These calculated values have been blurred a little, so none is exact

compound, case, theory, ε(-2/-3) above the valence band maximum [eV]
monoclinic HfO2, complex of a Ti_Hf substitution and an O_i interstitial, approximate HSE06, 4.17